Estimated by a model fitted to DFT

crystal & method & remark & W$_{sep}$ [J/m^2] \\
\hline
ZnSiO$_3$(110) [C2/c] on top of AgInS$_2$(110) [I$\bar{4}$2d] & estimated r²SCAN+rVV10 & - & 0.74 \\
orthorhombic Ag₂BaSnSe₄(010) with a fcc Pt(100) overlayer & estimated r²SCAN+rVV10 & this method failed a lab check: work of separation & 2.1 \\
Au(110) [Fm$\bar{3}$m] on top of TiSi$_2$(001) [Cmcm] & estimated r²SCAN+rVV10 & - & 2.52 \\
Ir(111) [Fm$\bar{3}$m] on top of BaSiF$_6$(11$\bar{2}$0) [R$\bar{3}$m] & estimated r²SCAN+rVV10 & this method failed a lab check: work of separation & 0.4 \\
Pd(100) [Fm$\bar{3}$m] on top of SiO$_2$(001) [I$\bar{4}$2d] & estimated r²SCAN+rVV10 & this method failed a lab check: work of separation & 1.69 \\
Fd-3m YNi2(110) on Pnma Ca2SiO4(010) & estimated r²SCAN+rVV10 & this method failed a lab check: work of separation & 1.53 \\
CoAl(110)/wurtzite-type GaN(11$\bar{2}$0) stack & estimated r²SCAN+rVV10 & this method failed its lab check & 2.09 \\
MoTe$_2$(0001) [P6$_3$/mmc] on top of Ba$_2$ZrO$_4$(001) [I4/mmm] & estimated r²SCAN+rVV10 & - & 0.37 \\
I4/mmm Gd2BiO2(001) on Fm-3m CaO(100) & estimated r²SCAN+rVV10 & this method failed a lab check: work of separation & 0.77 \\
TiRu(100) [Pm$\bar{3}$m] on top of TiO$_2$(100) [P4$_2$/mnm] & estimated r²SCAN+rVV10 & this method failed a lab check: work of separation & 2.94 \\
NiAl(110)/MnP-type NiGe(210) stack & estimated r²SCAN+rVV10 & this method has passed no lab check, and failed one on pairs that react & 2.29 \\
FeGa$_3$(001) [P4$_2$/mnm] on top of RbN$_3$(001) [I4/mcm] & estimated r²SCAN+rVV10 & - & 0.54 \\
Cu(100) [Fm$\bar{3}$m] on top of MgTe(11$\bar{2}$0) [P6$_3$mc] & estimated r²SCAN+rVV10 & this method failed a lab check: work of separation & 1.09 \\
Al(111) on SnO(001) (litharge structure) & estimated r²SCAN+rVV10 & this method failed a lab check: a work of adhesion's change between two substrates & 0.54 \\
LaMg$_2$(111) [Fd$\bar{3}$m] on top of Ac(111) [Fm$\bar{3}$m] & estimated r²SCAN+rVV10 & - & 1.57 \\
Bi(01$\bar{1}$2) [R$\bar{3}$m] on top of MgTa$_2$O$_6$(100) [P4$_2$/mnm] & estimated r²SCAN+rVV10 & this method failed a lab check: work of separation & 0.31 \\
LaRh$_2$(110) [Fd$\bar{3}$m] on top of HfMo$_2$(110) [Fd$\bar{3}$m] & estimated r²SCAN+rVV10 & - & 5.13 \\
PtSi(100) [Pnma] on top of LaOF(001) [P4/nmm] & estimated r²SCAN+rVV10 & this method failed a lab check: work of separation & 1.01 \\
Nb$_5$Ge$_3$(211) [I4/mcm] on top of Ta$_2$Si(101) [I4/mcm] & estimated r²SCAN+rVV10 & - & 3.52 \\
Sr(111)/Ta-terminated TaN(10$\bar{1}$1) (tungsten carbide type) stack & estimated r²SCAN+rVV10 & this method has passed no lab check, and failed one on pairs that react & 1.98 \\
P21/m TaS3(10-2) on R-3m ScAlCO(01-12) & estimated r²SCAN+rVV10 & this method failed a lab check: work of separation & 0.89 \\
Pt$_2$Si(101) [I4/mmm] on top of AuSn(10$\bar{1}$0) [P6$_3$/mmc] & estimated r²SCAN+rVV10 & - & 1.74 \\
Ir(001)/rutile-type ZnF$_2$(100) stack & estimated r²SCAN+rVV10 & this method has passed no lab check, and failed one on pairs that react & 0.86 \\
HfRu(110) [Pm$\bar{3}$m] on top of Fe(110) [Im$\bar{3}$m] & estimated r²SCAN+rVV10 & - & 4.38 \\
Ir(110) [Fm$\bar{3}$m] on top of HfO$_2$(001) [P4$_2$/nmc] & estimated r²SCAN+rVV10 & this method failed a lab check: work of separation & 1.74 \\
P4/mbm YB4(110) on Pmmn Cu3Al(021) & estimated r²SCAN+rVV10 & - & 3.03 \\
Pnma YScO3(100) on P-4m2 AlGaAs2(112) [zincblende (110)] & estimated r²SCAN+rVV10 & - & 1.63 \\
Cmcm NbB(010) on P63/mcm Ti5Si3(10-11) & estimated r²SCAN+rVV10 & - & 4.72 \\
Fm-3m Pt(111) on P6/mmm YSi2(11-20) & estimated r²SCAN+rVV10 & - & 3.77 \\
In(110) [I4/mmm] on top of SrGd$_2$O$_4$(100) [Pnma] & estimated r²SCAN+rVV10 & this method failed a lab check: work of separation & 0.83 \\
YbIn(111) [Pm$\bar{3}$m] on top of C(0001) [P6$_3$/mmc] & estimated r²SCAN+rVV10 & - & 0.84 \\
Zr(0001)/MoSi-terminated A15-type Mo$_3$Si(001) stack & estimated r²SCAN+rVV10 & this method has passed no lab check, and failed one on pairs that react & 4.01 \\